Machine-learning estimates, not calculations

Ta(100) (Im-3m) on a Bi2O2Se(112) (I4/mmm) substrate / surrogate r2SCAN+rVV10 (remark: this method failed a lab check: work of separation) / work of separation: 3.4 J/m²
CaMoO4(101) (I4_1/a) on a CdAs2(110) (I4_122) substrate / surrogate r2SCAN+rVV10 / work of separation: 0.7 J/m²
Mo2N(101) (I4_1/amd) on a Cr3Si(100) (Pm-3n) substrate / surrogate r2SCAN+rVV10 / work of separation: 5.3 J/m²
ZnGeP2(110) (I-42d) on a La2GeI2(0001) (R-3m) substrate / surrogate r2SCAN+rVV10 / work of separation: 0.2 J/m²
Pt(111) (Fm-3m) on a MoO3(100) (Pnma) substrate / surrogate r2SCAN+rVV10 (remark: this method failed a lab check: work of separation) / work of separation: 0.7 J/m²
LaNi2(100) (Fd-3m) on a CaSb2O6(10-12) (P-31m) substrate / surrogate r2SCAN+rVV10 (remark: this method failed a lab check: work of separation) / work of separation: 3.9 J/m²
VRh3(100) (Pm-3m) on a NbTe2(10-1) (C2/m) substrate / surrogate r2SCAN+rVV10 / work of separation: 2.1 J/m²
Fm-3m Pt(111) on Cmcm InI(001) / surrogate r2SCAN+rVV10 (remark: this method failed a lab check: work of separation) / work of separation: 1.4 J/m²
P4/nmm PbClF(001) on P4/nmm BaZrN2(001) / surrogate r2SCAN+rVV10 / work of separation: 0.6 J/m²
ScS(100) (Fm-3m) on a 4H SiC(11-20) substrate / surrogate r2SCAN+rVV10 (remark: this method failed a lab check: work of separation) / work of separation: 2 J/m²
Ni3Se2(11-20) (R32) on a Sb2Se3(100) (Pnma) substrate / surrogate r2SCAN+rVV10 (remark: this method failed a lab check: work of separation) / work of separation: 1.6 J/m²
Fm-3m Pt(100) on Fm-3m DyH2(111) / surrogate r2SCAN+rVV10 / work of separation: 4 J/m²
P21212 Pd7Se4(010) on Pnma Ca2Si(001) / surrogate r2SCAN+rVV10 (remark: this method failed a lab check: work of separation) / work of separation: 2.2 J/m²
PtCoO2(0001) (R-3m) on a Rb2S(111) (Fm-3m) substrate / surrogate r2SCAN+rVV10 (remark: this method failed a lab check: work of separation) / work of separation: 1.2 J/m²
NbP(001) (I4_1md) on a CaF2(111) (Fm-3m) substrate / surrogate r2SCAN+rVV10 (remark: this method failed a lab check: work of separation) / work of separation: 1 J/m²
SiO2(001) (I-42d) on a Ca2ZnN2(001) (I4/mmm) substrate / surrogate r2SCAN+rVV10 / work of separation: 2.7 J/m²
Fm-3m Ag(111) on Fd-3m Bi2Sn2O7(110) / surrogate r2SCAN+rVV10 (remark: this method failed a lab check: work of separation) / work of separation: 0.6 J/m²
Al(001) in contact with Ca-terminated orthorhombic perovskite-structured CaZrO3(010) / surrogate r2SCAN+rVV10 (remark: this method failed a lab check: a work of adhesion's change between two substrates) / work of separation: 1.2 J/m²
R32 Ni3S2(21-31) on P63/mmc Mg(10-11) / surrogate r2SCAN+rVV10 / work of separation: 1.5 J/m²
CoSn2(110) (I4/mcm) on a CdBr2(0001) (P6_3mc) [4H polytype] substrate / surrogate r2SCAN+rVV10 (remark: this method failed a lab check: work of separation) / work of separation: 0.3 J/m²
Ti8C5(0001) (R-3m) on a RbSmO2(0001) (R-3m) substrate / surrogate r2SCAN+rVV10 (remark: this method failed a lab check: work of separation) / work of separation: 0.5 J/m²
HfIr3(110) (Pm-3m) on a C(100) (Fd-3m) substrate / surrogate r2SCAN+rVV10 (remark: this method failed a lab check: work of separation) / work of separation: 5 J/m²
Ti3SiC2(0001) (P6_3/mmc) on a Rb2Se(110) (Fm-3m) substrate / surrogate r2SCAN+rVV10 (remark: this method failed a lab check: work of separation) / work of separation: 1.1 J/m²
TiB(001) (Pnma) on a CoSi(100) (P2_13) substrate / surrogate r2SCAN+rVV10 / work of separation: 3.9 J/m²
Nb2Se3(10-1) (P2_1/m) on a Fe(111) (Im-3m) substrate / surrogate r2SCAN+rVV10 / work of separation: 1.6 J/m²
Pm-3m LaMg(100) on Ccce AuSn4(010) / surrogate r2SCAN+rVV10 / work of separation: 2.2 J/m²
V6Si5(010) (Ibam) on a ScTaO4(010) (P2/c) substrate / surrogate r2SCAN+rVV10 (remark: this method failed a lab check: work of separation) / work of separation: 1.3 J/m²
Yb(100) (Fm-3m) on an YPt2(111) (Fd-3m) substrate / surrogate r2SCAN+rVV10 / work of separation: 2.8 J/m²
Dy(0001) (P6_3/mmc) on a MnTe(10-10) (P6_3/mmc) substrate / surrogate r2SCAN+rVV10 (remark: this method failed a lab check: work of separation) / work of separation: 1.7 J/m²
Hf2N2S(0001) (P-3m1) on a TbPO4(100) (I4_1/amd) substrate / surrogate r2SCAN+rVV10 / work of separation: 1.2 J/m²
BaNb4O6(100) (P4/mmm) on a LiF(100) (Fm-3m) substrate / surrogate r2SCAN+rVV10 (remark: this method failed a lab check: work of separation) / work of separation: 0.8 J/m²
Si(111) (Fd-3m) on an AgTcO4(112) (I4_1/a) substrate / surrogate r2SCAN+rVV10 / work of separation: 2.3 J/m²